Estimates, from a fitted model

For each compound: ML-estimated volume per atom V₀ [Å³]; ML-estimated formation enthalpy [eV/atom]; ML-estimated bulk modulus B [GPa]; ML-estimated maximum zone-centre phonon frequency [THz]; ML-estimated thermal conductivity λ [W/(m K)]
RbSr(AlH4)3: 14.1 -0.27 16 55.9 2.44
Sc3SiO: 16.1 -1.76 120 14.7 6.5
In4H9N4P: 13.1 -0.10 27 73.6 3.33
Ni4Ga5S13 (Pbam, No. 55): 18.7 -0.75 42 12.7 5.6
CeNiSb (P-62m, No. 189): 23 -0.93 78 6.15 2.23
LuMn4Zn3O12: 9.9 -2.16 220 20.2 3.06
Mn3O19P4W2: 12.4 -2.39 79 37.6 2.49
Ti2CBr2: 17.8 -1.28 45 20.3 11.1
Ti6Be6Zn3Fe2O24: 9.9 -2.81 190 26.7 3.29
BSeH: 15.9 -0.18 17 94.8 7.4
Rb2CdMn(CO)6: 15.7 -1.06 49 52.6 1.81
SmTiGa (P4/nmm, No. 129): 22 -0.50 74 7.34 3.18
LiCu3Re4O12 (Im-3, No. 204): 10.6 -1.48 220 22.6 4.62
YV2Ga4: 16.4 -0.42 110 9.06 13.8
PrP2IO4: 17.9 -2.18 44 27.7 2.10
Mn2TlSe2: 24 -0.66 35 6.98 1.23
LaNiGe2: 19.2 -0.78 100 7.63 18.3
PtTl: 21 -0.19 110 4.33 38.7
Cs2Sb3: 46 -0.46 12 5.81 0.72
YIn2Rh: 21 -0.71 90 6.16 19.7
Sc2Si1.7Ge0.3O7: 11.2 -3.43 190 31.6 6.0
SrNi2P2Na4O10: 11.8 -2.36 80 32.2 2.16
AgAl0.99Cr0.01Te2: 30 -0.43 45 9.44 1.22
SrCd2H16F6S8: 13.9 -0.97 17 76.7 0.97
Ti3AlO: 13.8 -1.37 150 16.3 13.9
LiReBr4O2 (P21/c, No. 14): 25 -1.07 11 26.0 1.21
Nd3Co29Ge4C10: 11.0 -0.18 200 19.8 4.11
Pnma InTeH6C2Br3: 18.5 -0.28 9 86.3 0.96
FeCu2BaS4: 21 -0.96 57 11.6 1.87
Cmcm CsGa2Ag3Se5: 27 -0.62 32 8.44 0.296
B2BaC: 15.1 -0.29 80 41.9 10.7
RbGd2IrO6: 14.5 -2.51 110 21.2 2.66